## Cs2PdBrCl5 in P1
ML-r2SCAN+rVV10 results
hole mass: 4 m_e

## FeK2SiS4 in #31
ML-r²SCAN results
hole mass: 16 m_e

## Sr2MnGe2OS6 in P-421m
ML-r²SCAN results
hole mass: 11 m_e

## AgLiSe in #31
ML-r²SCAN results
hole mass: 0.6 m_e